HfAsSi (space group P4/nmm, No. 129) by ML-r2SCAN -> average sound velocity 3.41 km/s
Rb3NaNdVF10 (space group C2/m, No. 12) by ML-r2SCAN+U -> average sound velocity 2.64 km/s
Sr3Bi2Sb (space group Immm, No. 71) by ML-r2SCAN+rVV10 -> average sound velocity 1.89 km/s
Y3Os2Hf9 (space group Immm) by ML-r2SCAN -> average sound velocity 2.35 km/s